Estimated by a model fitted to DFT

crystal  method  work of separation [J/m²]
GaAs(110) on a ZnWO$_{4}$(110) substrate  ML-predicted r2SCAN+rVV10  0.71